Surrogate-model predictions

Within ML-estimated HSE06, the nearest-neighbour configuration of substitutional S on the N site and Ca at a site normally held by Si in β-Si3N4 is found to have a binding energy (positive if they attract) (between neutral defects) of 4.87 eV.

A complex of Ca at a Ge site and interstitial H in alpha-quartz GeO2 in P3121 was studied in ML-HSE06, where its binding energy for E_F pinned at the conduction band's bottom equals 1.21 eV.

The In_B-Cu_i complex in cubic BN was studied in ML-predicted HSE06, where its neutral binding energy equals 0.5 eV.

Within estimated HSE06, a single Y atom replacing Ga in the first coordination shell of the Cu_Ga substitutional defect in β-Ga2O3 is found to have an energy lowering upon pairing, Cu_Ga(-1) + Y_Ga(0) → Cu_Ga–Y_Ga(-1) of 0.15 eV.